# Neural-network predictions for materials that may not exist

formula; symmetry; case; functional; remark; defect formation energy ΔH_D,q (q = 0, E_F = E_V) [eV]
Ag₂ZnGa₂S₅; Cm, #8; S vacancy (VS), in the growth that favours it most; ML-r2SCAN with HSE06 band edges; further charges may be stable; 1.25
Ba₃Ge₄Se; P6₃mc, #186; substitutional Fe on the Ge site (FeGe), in the growth that favours it most; ML-r2SCAN with HSE06 band edges; further charges may be stable; 1.44
In₇AlP₈; F4̄3m, #216; substitutional Ag on the In site (AgIn), in the growth that favours it most; ML-r2SCAN+rVV10 with HSE06 band edges; further charges may be stable; 2.05
RaTe₂; I4/mcm, #140; substitutional F on the Te site (FTe), in the growth that favours it most; ML-r2SCAN+rVV10 with HSE06 band edges; further charges may be stable; 1.69